Machine-learning estimates, not calculations

{"compound": "P21/m HfSe3(001) on I-43d Bi4Si3O12(110)", "method": "surrogate r²SCAN+rVV10", "work of interfacial separation [J/m^2]": 0.24}